Estimated by a model fitted to DFT

compound; symmetry; case; method; remark; result
monoclinic HfO2; No. 14; nickel–tantalum defect pair (NiHf–TaHf); estimated HSE; shallow levels aren't counted; (+2/+1) charge transition level above the VBM 0.38 eV
2H-MoS2; No. 194; yttrium–nitrogen defect pair (Y(Mo)–N(i)); ML-HSE; -; E_bind for Y(Mo)^-1 + N(i)^0 ⇌ (Y(Mo)–N(i))^-1 (isolated defects minus complex) 1.09 eV
rutile O2Sn; -; carbon–vacancy defect pair (CO–VO); ML-estimated HSE; -; E_bind for C(O)^+4 + V(O)^+2 ⇌ (C(O)–V(O))^+6 (isolated defects minus complex) -1.38 eV
α-OSn; -; bromine–copper defect pair (Br(O)–Cu(i)); ML-predicted HSE; -; E_bind for Fermi level in the middle of the gap (isolated defects minus complex) -0.15 eV